crystal & space group & theory & remark & result \\
\hline
amorphous Mo$_{87}$Si$_5$P$_8$ (at.%) & - & ML-DFT (r2SCAN) & a learned potential made the glass & mass per unit volume 9.3 g/cm^3 \\
(0001)-oriented rhombohedral CeZrAs$_2$ surface & R$\bar{3}$m & ML-DFT (r2SCAN) & - & γ$_{surf}$ 1.6 J m-2 \\